Calculated results with some random noise added

* wurtzite GaN in P63mc, vacant Ga site and B substituting for Ga side by side: approximate HSE06 (remark: B_Ga–v_Ga can rearrange into a lower defect) E_B (neutral) 0.53 eV